| crystal | symmetry | case | functional | remark | result |
|---|---|---|---|---|---|
| LaIr2Zn9 | I41/amd | (112) surface | ML-BEEF-vdW, on RPBE's structures | - | ΔE_ads of O* (DFT, BEEF-vdW) -0.84 eV |
| Er2Cd(SeO4)2(TeO3)2 | P-1 | - | ML-HSE06 | - | electronic contribution to the dielectric constant 3.31 |
| Al2ZrDy2B9O | #166 | - | ML-r2SCAN | - | ΔH_f -0.93 eV/atom |
| Al2Cu2Se3O | #148 | - | ML-r2SCAN+rVV10 | - | shear modulus 26.2 GPa |
| MnCsO4 | P1 | (01-2) surface | ML-BEEF-vdW, on RPBE's structures | - | E_ads of CO (BEEF-vdW) -0.15 eV |
| a-Ti-Ge-B-O (cation ratio Ti:Ge:B = 69:17:14) | - | - | ML-r2SCAN | a learned potential made the glass | ε(0) 18.7 |
| a-Lu-Ga-Zn-O (cation ratio Lu:Ga:Zn = 70:22:8) | - | - | ML-r2SCAN+rVV10 | a learned potential made the glass | per-atom formation energy -3.19 eV/atom |
| La2HfZrAs4 | P-6 | - | ML-r2SCAN | - | predicted band gap E_g 0.00 eV |